# Values estimated by a neural network (not simulated directly)

ML-r²SCAN+rVV10 run on a-Ca32.2Si8.4Sn3.5O55.9 (remark: a learned potential made the glass) finished: density = 3.29 g/cm³
ML-r²SCAN+rVV10 run on a-Si16.2Al16.2Na7.1O60.4 (remark: a learned potential made the glass) finished: density = 2.49 g/cm³
ML-r²SCAN+rVV10 run on a-Si–Al–O–N (27.5 at.% Si, 12.9 at.% Al, 29.8 at.% O and 29.8 at.% N) (remark: a learned potential made the glass) finished: density = 2.89 g/cm³
ML-r²SCAN+rVV10 run on amorphous Te58Ti28Mg14 oxide (remark: a learned potential made the glass) finished: density = 4.90 g/cm³
ML-r²SCAN+rVV10 run on a-La18Sc17.6Lu4.4O60 (remark: a learned potential made the glass) finished: density = 5.70 g/cm³
ML-r²SCAN+rVV10 run on a-GeAsTe (atomic ratio Ge:As:Te = 51:9:40) (remark: a learned potential made the glass) finished: density = 5.43 g/cm³
ML-r²SCAN+rVV10 run on a-Sn19Mg16.3Ge3.5O61.2 (remark: a learned potential made the glass) finished: density = 5.31 g/cm³
ML-r²SCAN+rVV10 run on a-Si–Al–Y–O–N (18.2 at.% Si, 14.9 at.% Al, 8.3 at.% Y, 34 at.% O and 24.7 at.% N) (remark: a learned potential made the glass) finished: density = 3.50 g/cm³
ML-r²SCAN+rVV10 run on amorphous Si63B21Ir16 oxide (remark: a learned potential made the glass) finished: density = 2.93 g/cm³
ML-r²SCAN+rVV10 run on a-La–Ti–O–N (22.4 at.% La, 16.9 at.% Ti, 47.4 at.% O and 13.4 at.% N) (remark: a learned potential made the glass) finished: density = 5.47 g/cm³
ML-r²SCAN+rVV10 run on amorphous Pt52Si48 oxide (remark: a learned potential made the glass) finished: density = 5.14 g/cm³
ML-r²SCAN+rVV10 run on a-Si19.1Al9.9P5.1O65.9 (remark: a learned potential made the glass) finished: density = 2.34 g/cm³
ML-r²SCAN run on FeAlHfB metallic glass (atomic ratio Fe:Al:Hf:B = 47:17:7:29) (remark: a learned potential made the glass) finished: density = 6.99 g/cm³
ML-r²SCAN+rVV10 run on a-Te22.4Si6.1Ti3.7Sr1.7O66.1 (remark: a learned potential made the glass) finished: density = 4.85 g/cm³
ML-r²SCAN+rVV10 run on a-In15.6Sn13Ge6.1Al1.4O63.8 (remark: a learned potential made the glass) finished: density = 6.27 g/cm³
ML-r²SCAN+rVV10 run on a-AsTeSe (atomic ratio As:Te:Se = 13:6:81) (remark: a learned potential made the glass) finished: density = 4.38 g/cm³
ML-r²SCAN+rVV10 run on a-Si–Ca–La–O–N (25.1 at.% Si, 9.9 at.% Ca, 6.2 at.% La, 37.6 at.% O and 21.2 at.% N) (remark: a learned potential made the glass) finished: density = 3.51 g/cm³
ML-r²SCAN+rVV10 run on a-SiSbTeSe (atomic ratio Si:Sb:Te:Se = 21:25:4:50) (remark: a learned potential made the glass) finished: density = 4.27 g/cm³
ML-r²SCAN+rVV10 run on amorphous Ge41P20S39 (remark: a learned potential made the glass) finished: density = 3.50 g/cm³
ML-r²SCAN+rVV10 run on a-La18.6Si17.9O63.6 (remark: a learned potential made the glass) finished: density = 4.71 g/cm³
ML-r²SCAN run on CoTaHf metallic glass (atomic ratio Co:Ta:Hf = 89:6:5) (remark: a learned potential made the glass) finished: density = 10.20 g/cm³
ML-r²SCAN+rVV10 run on a-Hf23B6.8Nb4.1O66.2 (remark: a learned potential made the glass) finished: density = 7.61 g/cm³
ML-r²SCAN+rVV10 run on amorphous Te34Ga19Ge6S41 (remark: a learned potential made the glass) finished: density = 4.31 g/cm³
ML-r²SCAN+rVV10 run on a-Si16.6Ge10.4B7.6O65.4 (remark: a learned potential made the glass) finished: density = 2.61 g/cm³